Estimates, from a fitted model

ML-estimated E_g [eV]
RbPbBr2.6Cl0.4 | 2.64
K2Te2Se2O11 | 3.10
GeO | 1.97
Ce4Cu4Se9 | 1.28
Zn0.27Cd0.73Cu2SiS4 | 2.66
Hg3In2Se6 | 0.98
SnKAsS4 | 2.11
Fe2SO2 | 1.30